Surrogate-model predictions

When I on O's site next to Zr on Al's site in alpha-Al2O3 (R-3c) is calculated with ML-estimated HSE06 (remark: shallow levels aren't counted), the charge-state transition level (2-/1-) referenced to the VBM is 7.62 eV.

When the Si self-interstitial paired with Al substituting for Si in low quartz (SiO2) is calculated with ML-HSE06, the binding energy (isolated defects minus complex) for Fermi energy at mid-gap is 3.11 eV.

When interstitial Li paired with interstitial Cr in m-ZrO2 is calculated with ML-HSE06 (remark: shallow levels aren't counted), the charge-state transition level (1-/0) referenced to the VBM is 4.94 eV.

We ran ML-estimated HSE06 on P substituting for O paired with F substituting for O in m-HfO2 (remark: shallow levels aren't counted) and found that its charge-state transition level (0/2+) referenced to the VBM is 2.26 eV.

When interstitial vanadium paired with interstitial H in diamond cubic Si (Fd-3m, no. 227) is calculated with ML-predicted HSE06, the binding energy (isolated defects minus complex) for Fermi energy at the conduction band edge is 1.69 eV.

When Te substituting for As paired with Re substituting for In in CuAu-I ordered In0.5Ga0.5As (P-4m2, no. 115) (chemically ordered alloy) is calculated with ML-HSE06, the binding energy (isolated defects minus complex) for (Re_{In}–Te_{As})[2+] from Re_{In}[1+] + Te_{As}[1+] is -0.19 eV.

We ran estimated r2SCAN on Pd migration by the interstitial mechanism in BeO (P63mc) (wurtzite, charge +2) and found that its migration barrier is 1.26 eV.

When N substituting for C paired with Mg substituting for C in 4H-SiC is calculated with ML-predicted HSE06, the binding energy (isolated defects minus complex) for Fermi energy at the valence band edge is -0.4 eV.

We ran ML-predicted HSE06 on Nb substituting for Al paired with Li substituting for Al in w-AlN (remark: shallow levels aren't counted) and found that its charge-state transition level (2-/1-) referenced to the VBM is 4.95 eV.

We ran ML-estimated HSE06 on Zn substituting for Sr paired with In substituting for Ti in antiferrodistortive SrTiO3 (remark: shallow levels aren't counted) and found that its charge-state transition level (1-/0) referenced to the VBM is 0.48 eV.

When interstitial Cu paired with interstitial C in diamond-cubic Ge (Fd-3m, no. 227) is calculated with ML-HSE06 (remark: shallow levels aren't counted), the charge-state transition level (0/1+) referenced to the VBM is 0.32 eV.

We ran estimated HSE06 on interstitial Ga next to interstitial N in wurtzite GaN (P63mc) (remark: shallow levels aren't counted) and found that its charge-state transition level (0/2+) referenced to the VBM is 2.44 eV.